Surrogate-model predictions

hexagonal NbAu2 (11-20)/monoclinic Bi2Se3O10 (110) interface; estimated r2SCAN+rVV10 (remark: this method failed a lab check: work of separation); work of separation W_sep 2.6 J/m²
Fm-3m LaBi(100) on Pm-3m FeCo(110); estimated r2SCAN+rVV10; work of separation W_sep 2.1 J/m²
tetragonal CoPt (100)/trigonal erbium oxyselenide (0001) interface; estimated r2SCAN+rVV10 (remark: this method failed a lab check: work of separation); work of separation W_sep 1.9 J/m²
tetragonal tungsten disilicide (110)/MAX-phase Ti2GaN (0001) interface; estimated r2SCAN+rVV10; work of separation W_sep 5.2 J/m²
cubic calcium selenide (100)/trigonal Hf2N2S (0001) interface; estimated r2SCAN+rVV10; work of separation W_sep 0.7 J/m²
antiperovskite Ti3InN (100)/titanium dioxide (100) [P42/mnm] interface; estimated r2SCAN+rVV10 (remark: this method failed a lab check: work of separation); work of separation W_sep 2.5 J/m²
cubic YIr2 (100)/cubic YPd3 (100) interface; estimated r2SCAN+rVV10; work of separation W_sep 3.4 J/m²
tetragonal Pd4Se (001)/rhombohedral alumina (11-23) interface; estimated r2SCAN+rVV10 (remark: this method failed a lab check: work of separation); work of separation W_sep 1.8 J/m²
Ti-terminated 312 MAX-structured titanium aluminum carbide 312 (0001) with a beryllium (0001) overlayer; estimated r2SCAN+rVV10 (remark: this method has passed no lab check, and failed one on pairs that react); work of separation W_sep 4.3 J/m²
tetragonal TaMoN (001)/cubic Ir3Ge7 (100) interface; estimated r2SCAN+rVV10; work of separation W_sep 1.7 J/m²
hexagonal zinc (0001)/rock-salt gadolinium antimonide (100) interface; estimated r2SCAN+rVV10; work of separation W_sep 1.2 J/m²
rhombohedral antimony (01-15)/orthorhombic magnesium silicon nitride (010) interface; estimated r2SCAN+rVV10 (remark: this method failed a lab check: work of separation); work of separation W_sep 0.5 J/m²
P4/mmm NbRu(110) on Pm-3m ZrIr3(100); estimated r2SCAN+rVV10; work of separation W_sep 6.6 J/m²
hexagonal nickel arsenide (10-10)/β-Ta2N (10-10) interface; estimated r2SCAN+rVV10; work of separation W_sep 2.9 J/m²
hexagonal titanium diboride (10-11)/monoclinic titanium monoxide (001) interface; estimated r2SCAN+rVV10; work of separation W_sep 2.5 J/m²
C40-structured niobium disilicide (0001) with a lithium (110) overlayer; estimated r2SCAN+rVV10 (remark: this method has passed no lab check, and failed one on pairs that react); work of separation W_sep 2 J/m²